Estimates, from a fitted model

Columns: ML-estimated unit-cell parameter a [Å]; ML-estimated enthalpy of formation ΔH_f [eV per atom]; ML-estimated thermal conductivity [W/(cm K)]; ML-estimated shear modulus [GPa]; ML-estimated highest phonon frequency [cm⁻¹]
hexagonal Gd₂.₈₅Bi₀.₁₅Mg₀.₅SiS₇ (P6₃, hexagonal) 10.29 -1.83 0.010 31.8 538
trigonal Mn₂AsO₄F (P3₂, trigonal) 7.39 -2.06 0.027 37.6 838
hexagonal Nd₂Ba₆Si₄O₁₇ (P6₃/mmc, hexagonal) 7.22 -3.44 0.016 45.7 972
cubic Ca₀.₃₃Cd₀.₆₇O (Fm3̄m, cubic) 4.553 -1.99 0.046 55 420
Ta0.8Hf0.2B2 (P6/mmm) 3.168 -0.74 0.65 226 840
tetragonal Mg₀.₉₈Co₀.₀₂S (P4/nmm, tetragonal) 4.973 -1.70 0.059 52 283
cubic Au₂Al (Fd3̄m, cubic) 7.01 -0.33 0.35 33.3 243
Fe2.169Ga0.241Al0.35O4 (Fd-3m) 8.37 -1.97 0.069 73 756
rhombohedral W₃Re₂Sr₈O₂₄ (R3̄m, rhombohedral) 6.48 -2.72 0.014 46.4 945
cubic Co₂Sc₃N (P4₁32, cubic) 7.10 -0.85 0.043 61 522
cubic HfSi₃ (Pm3̄m, cubic) 3.873 -0.34 0.31 77 368
Nd2K3Br9 (P63/m) 9.50 -2.17 0.0055 8.4 182
cubic Mn₀.₈Sn₀.₂Se (Fm3̄m, cubic) 6.80 -0.69 0.012 22.8 200
cubic SiCoO₂ (F4̄3m, cubic) 4.939 -2.05 0.10 75 855
cubic Ba₀.₅Sr₀.₅Ti₀.₉₃Zr₀.₀₇O₃ (Pm3̄m, cubic) 4.006 -3.45 0.041 96 678
tetragonal RuGaEr₂ (P4/mmm, tetragonal) 4.427 -0.63 0.16 38.9 209